At the ML-r2SCAN level, As2PbS4 (Pnma) shows a shear modulus of 11.4 GPa.

At the ML-r2SCAN with HSE06's shift level, glassy Te52Mo26As22 (remark: a learned potential made the glass; this method failed a lab check) shows a predicted Tauc gap of 1.18 eV.

At the ML-r2SCAN+rVV10 level, Br3ClPb2 (C2/m) shows a hole mass of 1.77 m_e.

According to ML-r2SCAN+rVV10, glassy Sb47As32Te12S9 (remark: a learned potential made the glass) has a Young's modulus of 29.4 GPa.

At the ML-DD-RSH-CAM level, S vacancy in CaS (Fm-3m) (remark: further charges may be stable) shows a transition level above valence band (+1/0) of 3.23 eV.

At the ML-r2SCAN and r2SCAN+rVV10 level, Ca2F2S (P-3m1) shows an electronic permittivity of 3.31.

According to ML-r2SCAN+rVV10, CaBi2Br2 (P21) has a mean electron mass of 0.37 m_e.

At the ML-r2SCAN+rVV10 level, Bi2Se6Sr3 (R-3m) (at 300 K) shows an isotopically pure lattice thermal conductivity of 1.89 W/(m K).

At the ML-r2SCAN level, a neutral vacancy on the silver sublattice in monoclinic Ag3O4V (Ag-rich) shows a defect formation energy of 0.66 eV.

According to ML-r2SCAN, Y2Ti3Nb4Al8Ir5 (P1) has a predicted band gap of 0.00 eV.

At the ML-r2SCAN+rVV10 with HSE06 band edges level, a tetragonal Ti5Si4(101)/cubic SiC2N4(110) Schottky contact (remark: this method failed a lab check) shows an electron barrier of 2.79 eV.

At the ML-r2SCAN level, Cu2P2Sr (P4/nmm) shows a plasma frequency of 4.64 eV.

According to ML-r2SCAN+rVV10 with HSE06 band edges, I41md NbP(001) on Fm-3m Li2O(111) (remark: this method failed a lab check) has an electron barrier of 2.55 eV.

According to ML-r2SCAN, a (11-20)-oriented surface of B31CGeN31 (R3m) (from the bulk band edges) has an ionization energy of 6.36 eV.

At the ML-r2SCAN level, amorphous Si85B8Zr7 oxynitride with 7% N (remark: a learned potential made the glass) shows a static dielectric constant of 4.50.

At the ML-r2SCAN level, Ca4LuIn2Ge3 (Cmmm) shows a shear modulus of 31.9 GPa.

According to ML-HSE06, a (02-3)-oriented surface of CeRbSe3Zn (P-1) (from the bulk band edges) has an ionization energy of 4.91 eV.

According to ML-r2SCAN with HSE06 band edges, Th on In's site in CuInSeS (Cc) (in the growth that favours it most) (remark: further charges may be stable) has a formation energy with Fermi level in mid gap of 1.35 eV.

At the ML-r2SCAN level, Ca2CrSm2Te6 (P6/mmm) shows a shear modulus of 20.8 GPa.

According to ML-r2SCAN on a learned potential's paths, As_i migration in As2BiTh2 (I4/mmm) (path: the easiest) has a migration barrier of 0.56 eV.

At the ML model of a dielectric-dependent hybrid with spin–orbit coupling level, the interface of AgTaO3 with BaTixGe1−xO3 (x = 0.75) grown on BiSc0.25Lu0.75O3(001) (remark: this method failed a lab check) shows an electron barrier from the first layer into the second of -0.38 eV.

According to ML-r2SCAN, a (110)-oriented surface of BeCu3Sc2 (P4332) has a surface energy of 1.72 J/m2.

At the ML model of a dielectric-dependent hybrid with spin–orbit coupling level, the interface of BaSnO3 with BiYO3 grown on BiSc0.75In0.25O3(001) (remark: this method failed a lab check) shows a hole barrier from the first layer into the second of -1.70 eV.

According to ML-r2SCAN, NdNi2P2 (I4/mmm) has a shear modulus of 81 GPa.